Neural-network predictions (not calculations).

Nb on Zn's site in Zn3TeS2 (space group Cc) was studied in ML-HSE06 (remark: further charges may be stable), where its transition level above valence band (0/-1) equals 2.41 eV.
Ir(111)/LiYF4(112) was studied in ML-r2SCAN+rVV10 with HSE06 band edges, where its electron barrier equals 4.90 eV.